Machine-learning estimates, not calculations

crystal & space group & system & functional & remark & result \\
\hline
beta-Si$_3$N$_4$ & P6$_3$/m, #176 & (Sn$_\text{Si}$ + Si$_\text{N}$) complex & estimated DFT-HSE06 & shallow levels aren't counted & double donor level (2+/+) above E$_v$ 1.53 eV \\
zinc-blende GaAs & F-43m & Cd on Ga's site next to Mg on Ga's site & ML-predicted DFT-HSE06 & shallow levels aren't counted & acceptor level (0/−) above E$_v$ 0.03 eV \\
θ-Al$_2$O$_3$ & - & copper hopping between interstitial positions, charge state +2 & ML-estimated DFT-r2SCAN & - & migration barrier 0.34 eV \\
wurtzite ZnO & P63mc & In on Zn's site next to interstitial Li & surrogate DFT-HSE06 & - & pair binding energy for E$_F$ at the VBM (energy cost of separating the pair) -0.49 eV \\
3C-SiC & F$\bar{4}$3m, #216 & (S$_\text{Si}$ + Ga$_\text{Si}$) complex & estimated DFT-HSE06 & - & pair binding energy for neutral defects (energy cost of separating the pair) 2.42 eV \\
2H-WSe$_2$ & - & (Se$_\text{i}$ + Sn$_\text{W}$) complex & ML-estimated DFT-HSE06 & - & pair binding energy for Sn$_\text{W}^{2-}$ + Se$_\text{i}^{0}$ ⇌ (Sn$_\text{W}$-Se$_\text{i}$)$^{2-}$ (energy cost of separating the pair) 0.01 eV \\
CaF2 & Fm-3m & Ga migration by the interstitial mechanism, fluorite-type, charge +3 & ML-DFT-r2SCAN & - & migration barrier 2.07 eV \\
cubic Y2O3 & Ia-3 & Ag on Y's site next to P on Y's site & estimated DFT-HSE06 & shallow levels aren't counted & double donor level (2+/+) above E$_v$ 0.98 eV \\
zircon-type ZrSiO$_4$ & - & (Nb$_\text{Zr}$ + Li$_\text{Si}$) complex & ML-estimated DFT-HSE06 & - & pair binding energy for Li$_\text{Si}^{+}$ + Nb$_\text{Zr}^{+}$ ⇌ (Li$_\text{Si}$-Nb$_\text{Zr}$)$^{2+}$ (energy cost of separating the pair) 0.22 eV \\
hafnon (HfSiO$_4$) & - & (Sr$_\text{Si}$ + Fe$_\text{Si}$) complex & surrogate DFT-HSE06 & - & pair binding energy for Fe$_\text{Si}^{-}$ + Sr$_\text{Si}^{0}$ ⇌ (Fe$_\text{Si}$-Sr$_\text{Si}$)$^{-}$ (energy cost of separating the pair) 0.73 eV \\
sinoite (Si$_2$N$_2$O) & - & (O$_\text{i}$ + Va$_\text{Si}$) complex & ML-DFT-HSE06 & - & pair binding energy for E$_F$ at the CBM (energy cost of separating the pair) -2.26 eV \\
diamond-cubic Ge & - & diffusion of the Ti$_\text{Ge}$-Va$_\text{Ge}$ complex, charge state +1 & surrogate DFT-HSE06 & - & migration barrier 1.31 eV \\
wurtzite GaN & - & titanium hopping between interstitial positions, charge state 0 & ML-estimated DFT-HSE06 & - & migration barrier 2 eV \\
monoclinic ZrO$_2$ & - & (N$_\text{i}$ + Be$_\text{i}$) complex & estimated DFT-HSE06 & shallow levels aren't counted & transition level (3+/+) above E$_v$ 1.88 eV \\
zincblende GaP & - & gold hopping between interstitial positions, charge state +1 & ML-DFT-r2SCAN & - & migration barrier 0.54 eV \\
cubic ZnTe & - & (P$_\text{Zn}$ + N$_\text{Te}$) complex & estimated DFT-HSE06 & - & pair binding energy for E$_F$ at the VBM (energy cost of separating the pair) 0.91 eV \\
rutile TiO2 & P42/mnm & As on Ti's site next to Ga on Ti's site & ML-DFT-HSE06 & - & pair binding energy for Fermi level at the host's own trapped hole's level (energy cost of separating the pair) 0.16 eV \\
zinc-blende SiGe & F-43m & S on Si's site next to interstitial H, an ordered alloy & estimated DFT-HSE06 & - & pair binding energy for E$_F$ at the CBM (energy cost of separating the pair) 0.59 eV \\
alpha-quartz SiO$_2$ & - & (Zr$_\text{Si}$ + Na$_\text{Si}$) complex & estimated DFT-HSE06 & - & pair binding energy for Na$_\text{Si}^{3-}$ + Zr$_\text{Si}^{0}$ ⇌ (Na$_\text{Si}$-Zr$_\text{Si}$)$^{3-}$ (energy cost of separating the pair) 0.25 eV \\
baddeleyite-type HfO$_2$ & - & (Ta$_\text{Hf}$ + Be$_\text{Hf}$) complex & surrogate DFT-HSE06 & shallow levels aren't counted & triple acceptor level (2−/3−) above E$_v$ 5.54 eV \\
ZB InP & - & (Ga$_\text{P}$ + Cl$_\text{P}$) complex & estimated DFT-HSE06 & - & pair binding energy for Cl$_\text{P}^{2+}$ + Ga$_\text{P}^{+}$ ⇌ (Cl$_\text{P}$-Ga$_\text{P}$)$^{3+}$ (energy cost of separating the pair) -0.18 eV \\
cubic Sc$_2$O$_3$ & Ia$\bar{3}$, #206 & (F$_\text{i}$ + Nb$_\text{Sc}$) complex & ML-DFT-HSE06 & - & pair binding energy for Nb$_\text{Sc}^{2+}$ + F$_\text{i}^{0}$ ⇌ (Nb$_\text{Sc}$-F$_\text{i}$)$^{2+}$ (energy cost of separating the pair) -0.01 eV \\
bixbyite In$_2$O$_3$ & - & (H$_\text{i}$ + Mo$_\text{In}$) complex & ML-DFT-HSE06 & - & pair binding energy for E$_F$ at midgap (energy cost of separating the pair) -0.93 eV \\
diamond cubic Si & Fd-3m & interstitial F next to interstitial Ni & ML-estimated DFT-HSE06 & - & pair binding energy for E$_F$ at the VBM (energy cost of separating the pair) 0.21 eV \\
monoclinic Ga$_2$O$_3$ & - & (C$_\text{O}$ + B$_\text{Ga}$) complex & ML-DFT-HSE06 & - & pair binding energy for B$_\text{Ga}^{0}$ + C$_\text{O}^{-}$ ⇌ (B$_\text{Ga}$-C$_\text{O}$)$^{-}$ (energy cost of separating the pair) 0.24 eV \\
HfZrO4 & Pc & Cd on Hf's site next to Mg on Hf's site, an ordered alloy & ML-estimated DFT-HSE06 & shallow levels aren't counted & donor level (+/0) below E$_c$ 4.97 eV \\
bromellite (BeO) & - & complex formed by an interstitial vanadium atom and a substitutional barium impurity at the beryllium site & ML-DFT-HSE06 & shallow levels aren't counted & double donor level (2+/+) below E$_c$ 5.05 eV \\
molybdenite (MoS$_2$) & P6$_3$/mmc, #194 & (Sc$_\text{Mo}$ + Ga$_\text{Mo}$) complex & estimated DFT-HSE06 & shallow levels aren't counted & triple acceptor level (2−/3−) above E$_v$ 1.09 eV \\
hexagonal La2O3 & P-3m1 & Zn on La's site next to Zr on La's site & ML-DFT-HSE06 & - & pair binding energy for Zn$_\text{La}^{+}$ + Zr$_\text{La}^{+}$ ⇌ (Zn$_\text{La}$-Zr$_\text{La}$)$^{2+}$ (energy cost of separating the pair) 0.4 eV \\
MgO & Fm-3m & In on Mg's site next to Li on Mg's site & ML-DFT-HSE06 & - & pair binding energy for neutral defects (energy cost of separating the pair) 6.18 eV \\
tetragonal SrTiO$_3$ & I4/mcm, #140 & (Mg$_\text{Ti}$ + Cd$_\text{Sr}$) complex & ML-DFT-HSE06 & shallow levels aren't counted & transition level (0/2−) below E$_c$ 2.58 eV \\
cuprite (Cu$_2$O) & - & (Va$_\text{Cu}$ + Mo$_\text{Cu}$) complex & estimated DFT-HSE06 & - & pair binding energy for Mo$_\text{Cu}^{+}$ + Va$_\text{Cu}^{-}$ ⇌ (Mo$_\text{Cu}$-Va$_\text{Cu}$)$^{0}$ (energy cost of separating the pair) 0.74 eV \\